Surrogate-model predictions

{"formula": "film of NaTl-type LiGa(111) on tetragonal CoGa₃(111)", "xc": "ML-predicted r²SCAN+rVV10", "work of separation W_sep [J/m2]": 1.5}
{"formula": "film of cubic NiAl(110) on α-Ga(111)", "xc": "ML-predicted r²SCAN+rVV10", "work of separation W_sep [J/m2]": 2.2}
{"formula": "film of fcc Ag(111) on cubic Ni₃Ge(110)", "xc": "ML-predicted r²SCAN+rVV10", "work of separation W_sep [J/m2]": 3}
{"formula": "film of hexagonal Hf(10-10) on L12 Ni₃Si(100)", "xc": "ML-predicted r²SCAN+rVV10", "work of separation W_sep [J/m2]": 5.1}
{"formula": "I41md NbAs(103) on P42/mnm GeO2(110)", "xc": "ML-predicted r²SCAN+rVV10", "remark": "this method failed a lab check: work of separation", "work of separation W_sep [J/m2]": 0.6}
{"formula": "NiAl(110) coating on Mo-ended rhombohedral MoB2-structured MoB₂(0001)", "xc": "ML-predicted r²SCAN+rVV10", "remark": "this method has passed no lab check, and failed one on pairs that react", "work of separation W_sep [J/m2]": 4.2}
{"formula": "film of tetragonal Ti₅Se₄(100) on monoclinic Nb₂Se(100)", "xc": "ML-predicted r²SCAN+rVV10", "work of separation W_sep [J/m2]": 1.7}
{"formula": "film of hexagonal La(0001) on hexagonal LaCu₂(10-10)", "xc": "ML-predicted r²SCAN+rVV10", "work of separation W_sep [J/m2]": 2.9}
{"formula": "film of hexagonal Mg(0001) on wurtz-stannite Cu₂HgSiSe₄(110)", "xc": "ML-predicted r²SCAN+rVV10", "remark": "this method failed a lab check: work of separation", "work of separation W_sep [J/m2]": 0.8}
{"formula": "film of hexagonal Be(0001) on hexagonal InGaO₃(0001)", "xc": "ML-predicted r²SCAN+rVV10", "remark": "this method failed a lab check: work of separation", "work of separation W_sep [J/m2]": 2.5}
{"formula": "Fd-3m HfMo2(110) on C2221 Y3TaO7(100)", "xc": "ML-predicted r²SCAN+rVV10", "remark": "this method failed a lab check: work of separation", "work of separation W_sep [J/m2]": 2.7}
{"formula": "film of cubic Cu₃Au(100) on orthorhombic Pd₃Te₂(010)", "xc": "ML-predicted r²SCAN+rVV10", "work of separation W_sep [J/m2]": 2.5}
{"formula": "film of trigonal Te(10-10) on tetragonal LaOF(001)", "xc": "ML-predicted r²SCAN+rVV10", "work of separation W_sep [J/m2]": 0.3}
{"formula": "film of hexagonal YGa₂(11-20) on hexagonal Ru₇B₃(0001)", "xc": "ML-predicted r²SCAN+rVV10", "work of separation W_sep [J/m2]": 3.9}
{"formula": "film of tetragonal ZrO₂(001) on cubic NaBr(100)", "xc": "ML-predicted r²SCAN+rVV10", "work of separation W_sep [J/m2]": 0.3}
{"formula": "film of cubic LaZn(100) on cubic AgCl(100)", "xc": "ML-predicted r²SCAN+rVV10", "remark": "this method failed a lab check: work of separation", "work of separation W_sep [J/m2]": 2}
{"formula": "film of cubic Fe(110) on bcc Na(111)", "xc": "ML-predicted r²SCAN+rVV10", "work of separation W_sep [J/m2]": 1.6}
{"formula": "film of trigonal TiSe₂(0001) on tetragonal Hf₃Te₂(001)", "xc": "ML-predicted r²SCAN+rVV10", "work of separation W_sep [J/m2]": 0.4}
{"formula": "film of tetragonal CdZnTe₂(100) [zincblende (110)] on orthorhombic Sr₂Si(100)", "xc": "ML-predicted r²SCAN+rVV10", "work of separation W_sep [J/m2]": 1.1}
{"formula": "Pbam Y4C5(010) on C2/m TaTe2(20-1)", "xc": "ML-predicted r²SCAN+rVV10", "work of separation W_sep [J/m2]": 1.5}
{"formula": "Al(001) on TiN(110) (rock salt structure)", "xc": "ML-predicted r²SCAN+rVV10", "remark": "this method has passed no lab check, and failed one on pairs that react", "work of separation W_sep [J/m2]": 2.7}
{"formula": "Ag(111) on Mo-ended SrMoO3(001) (cubic perovskite structure)", "xc": "ML-predicted r²SCAN+rVV10", "remark": "this method has passed no lab check, and failed one on pairs that react", "work of separation W_sep [J/m2]": 1.3}
{"formula": "film of cubic TiN(100) on orthorhombic BiTi₈O₇(010)", "xc": "ML-predicted r²SCAN+rVV10", "work of separation W_sep [J/m2]": 2.1}
{"formula": "film of hexagonal Ni₃N(0001) on hexagonal Nb₅N₆(0001)", "xc": "ML-predicted r²SCAN+rVV10", "work of separation W_sep [J/m2]": 3}